According to ML-r2SCAN with HSE06 band edges, a Nb_{Ti} center in Ti₂RhIrSb₂ in Pm (remark: further charges may be stable) has a transition level above valence band (+1/0) of 1.27 eV.